## Cd3P2O7 (I4/mmm)
ML-r2SCAN+U results
estimated least direct gap slope with log volume: -4.31 eV